Estimated by a model fitted to DFT

P4/mmm MnGa(001) on F-43m GaN(100) by estimated r2SCAN+rVV10 (remark: this method failed a lab check: work of separation) => interfacial work of separation 4.19 J m-2
potassium(110) on top of tantalum hemicarbide (01−12) (anti-CdI2 type) by estimated r2SCAN+rVV10 (remark: this method has passed no lab check, and failed one on pairs that react) => interfacial work of separation 1.05 J m-2
tetragonal zirconium silicon selenide (001)/triclinic HZO(001) [baddeleyite (001)] interface by estimated r2SCAN+rVV10 (remark: this method failed a lab check: work of separation) => interfacial work of separation 1.29 J m-2
Cu3Au(111) on top of O-terminated PdCoO2(0001) (delafossite type) by estimated r2SCAN+rVV10 (remark: this method has passed no lab check, and failed one on pairs that react) => interfacial work of separation 2.51 J m-2
orthorhombic potassium cuprate(III) (010)/tetragonal copper indium sulfide (101) interface by estimated r2SCAN+rVV10 => interfacial work of separation 0.24 J m-2
P63/mmc K3Bi(0001) on Cmc21 HfGeTe4(010) by estimated r2SCAN+rVV10 => interfacial work of separation 0.53 J m-2
hexagonal titanium(10-11)/cubic cesium(110) interface by estimated r2SCAN+rVV10 => interfacial work of separation 0.78 J m-2
Pm-3m MgAu(111) on P-3m1 TiSe2(0001) by estimated r2SCAN+rVV10 => interfacial work of separation 1.14 J m-2
hexagonal Ru7B3(10-10)/tetragonal Na2HgO2(001) interface by estimated r2SCAN+rVV10 (remark: this method failed a lab check: work of separation) => interfacial work of separation 0.98 J m-2
trigonal silica(01-11)/tetragonal AlGaAs2(112) [zincblende (110)] interface by estimated r2SCAN+rVV10 => interfacial work of separation 1.11 J m-2
cubic scandium trialuminide (100)/cubic sodium chloride (110) interface by estimated r2SCAN+rVV10 (remark: this method failed a lab check: work of separation) => interfacial work of separation 0.46 J m-2
orthorhombic hafnium digermanide (001)/hexagonal pentatitanium trisilicide (10-10) interface by estimated r2SCAN+rVV10 => interfacial work of separation 3.68 J m-2